Machine-learning estimates for materials that may not exist (not simulated directly):

| compound | theory | remark | work of separation (WoS) [J/m²] |
|---|---|---|---|
| film of Ca(111) on β-silicon nitride-type Si3N4(0001) | ML-r²SCAN+rVV10 | this method failed a lab check | 2.26 |
| film of Pd(111) on NiSi2(110) | ML-r²SCAN+rVV10 | this method failed a lab check | 4.11 |
| film of Re(0001) on Sr2TiO4(001) | ML-r²SCAN+rVV10 | this method failed a lab check | 1.11 |
| film of Cu(001) on BaWO4(001) | ML-r²SCAN+rVV10 | this method failed a lab check | 0.63 |
| film of Nb(110) on ScN(001) | ML-r²SCAN+rVV10 | this method failed a lab check | 2.07 |
| film of Ni(111) on ReB2(11−20) | ML-r²SCAN+rVV10 | this method failed a lab check | 5.03 |
| film of Pd(001) on B-ended VB2(0001) | ML-r²SCAN+rVV10 | this method failed a lab check | 4.21 |
| film of Na(110) on TiB(101) | ML-r²SCAN+rVV10 | this method failed a lab check | 1.28 |
| film of Sb(0001) on La2O3(0001) | ML-r²SCAN+rVV10 | this method failed a lab check | 0.31 |
| Bi(0001) on NiSi(210) (MnP structure) | ML-r²SCAN+rVV10 | this method failed a lab check | 1.06 |
| film of Ag(111) on rutile-type GeO2(101) | ML-r²SCAN+rVV10 | this method failed a lab check | 1.05 |
| Ir(111) on PdSi(111) (MnP structure) | ML-r²SCAN+rVV10 | this method failed a lab check | 3.84 |
| film of Pt(111) on IrO2(100) | ML-r²SCAN+rVV10 | this method failed a lab check | 2.40 |
| film of Mg(0001) on CaTiO3(001) | ML-r²SCAN+rVV10 | this method failed a lab check | 1.11 |
| film of Hf(0001) on NbB(010) | ML-r²SCAN+rVV10 | this method failed a lab check | 4.37 |
| film of Ce(111) on Hf-ended SrHfO3(010) | ML-r²SCAN+rVV10 | this method failed a lab check | 1.77 |
| film of Re(0001) on HfSiO4(101) | ML-r²SCAN+rVV10 | this method failed a lab check | 1.36 |
| film of Ba(110) on TaSi2(0001) | ML-r²SCAN+rVV10 | this method failed a lab check | 1.78 |
| Ir(111) on MgWO4(−111) (wolframite structure) | ML-r²SCAN+rVV10 | this method failed a lab check | 1.00 |
| Ir(111) on Mo2N(001) (anti-anatase structure) | ML-r²SCAN+rVV10 | this method failed a lab check | 4.25 |
| film of Co(0001) on NaCl(001) | ML-r²SCAN+rVV10 | this method failed a lab check | 0.43 |
| film of Bi(0001) on HfSi2(101) | ML-r²SCAN+rVV10 | this method failed a lab check | 0.80 |
| film of Cd(0001) on LaOCl(001) | ML-r²SCAN+rVV10 | this method failed a lab check | 0.30 |
| film of CuZn(110) on MoSi-ended Mo3Si(001) | ML-r²SCAN+rVV10 | this method failed a lab check | 3.21 |
| film of La(111) on CaZrO3(001) | ML-r²SCAN+rVV10 | this method failed a lab check | 1.51 |
| Mg(0001) on N-ended TaN(11−21) (ε-TaN structure) | ML-r²SCAN+rVV10 | this method failed a lab check | 2.10 |
| CuAu(101) on CaO(001) (rock salt structure) | ML-r²SCAN+rVV10 | this method failed a lab check | 0.86 |
| TiN(001) on SrMoO4(112) (scheelite structure) | ML-r²SCAN+rVV10 | this method failed a lab check | 0.90 |
| Na(110) on Y2Si2O7(110) (thortveitite structure) | ML-r²SCAN+rVV10 | this method failed a lab check | 0.53 |
| film of TiAl(101) on ZrSi(210) | ML-r²SCAN+rVV10 | this method failed a lab check | 2.97 |
| film of NiAl(110) on SrMoO4(112) | ML-r²SCAN+rVV10 | this method failed a lab check | 0.71 |
| Na(110) on MoO2(010) (tugarinovite structure) | ML-r²SCAN+rVV10 | this method failed a lab check | 1.45 |